None of the values below was calculated or measured; each is a machine-learned estimate of what the named method would yield. Some random noise has been added.

System: Pd substituting for In with a vacancy left by a missing As atom as its nearest neighbour in InGaAs2 (P-4m2) (remark: all defects neutral); functional: ML-predicted HSE06; pairwise binding energy: about 0.3 eV.
In this work, the neutral-state binding energy for a complex of a single O vacancy and P occupying one In site at nearest-neighbour separation in bixbyite In2O3 at the ML-predicted HSE06 level is about 0.1 eV.
As for a complex of one Pd atom in place of a host Ce atom and Bi at a site normally held by O at nearest-neighbour separation in fluorite CeO2 (remark: all defects neutral), the defect-pair binding energy with ML-predicted HSE06 comes out at 4.9 eV.
The value we adopt for the ML-predicted HSE06 neutral complex binding energy of a defect pair in AlAs with a single As vacancy next to the H interstitial is 2.4 eV.
